Approximate values from a learned model for possibly hypothetical materials (not simulated directly).

rhombohedral KErTe₂(0001)/orthorhombic PdP₂O₆(010), lattice match 2; ML-r²SCAN+rVV10 with HSE06 band edges (remark: 4f levels left out); valence band offset of KErTe₂ with respect to PdP₂O₆: 2.55 eV
CrPO₄ (chromic phosphate) (space group Cmcm), interstitial chromium diffusion, ion charge: 2, path: the easiest; ML-r²SCAN+U on a learned potential's paths; barrier height for migration: 1.85 eV
hexagonal Mg(0001) on a trigonal SrMg₂As₂(0001) substrate; ML-r²SCAN+rVV10 with HSE06 band edges (remark: this method failed a lab check); Schottky barrier height for electrons: 0.78 eV
Rb2LiVS4 (space group Fddd); ML-r²SCAN and r²SCAN+rVV10; static dielectric constant ε_0: 6.7
sodium titanium nitride (Na₈Ti₇N₁₂) (space group C2/m), neutral vacant nitrogen site, N-rich chemical potentials; ML-r²SCAN; defect formation energy: 2.78 eV
tetragonal NbP(001)/cubic InP(110) interface; ML-r²SCAN+rVV10 (remark: this method failed a lab check); ideal work of separation: 2.80 J/m2
titanium manganese germanide (Ti₂Mn₃Ge) (space group Pn-3m); ML-r²SCAN; bulk resistivity at room temperature: 52 μΩ-cm
bilayer NiTe; ML-r²SCAN+rVV10 (remark: this method failed a lab check); W_sep: 0.607 J/m2
cesium lithium vanadium chloride (Cs₂LiVCl₆) (space group C2/m), (010) surface plane; ML-r²SCAN+U; specific surface energy: 0.17 J/m2
amorphous 31.8Ta₂O₅·48.5HfO₂·19.7Bi₂O₃; ML-r²SCAN (remark: a learned potential made the glass); total dielectric constant (electronic + ionic): 21.5
B2 YbIn(110)/hexagonal Ru(10-10) interface, lattice match 3; ML-r²SCAN+rVV10 (remark: this method failed a lab check); ideal work of separation: 3.45 J/m2
Zr₇Sc₂Al₇ intermetallic (space group Pm-3n); ML-r²SCAN; shear modulus: 59 GPa